Task: estimate the ML-r²SCAN result for triclinic Ba2BiTe2AsO12 (space group P-1).
Answer: 11 component of the elastic stiffness tensor in Voigt notation 112 GPa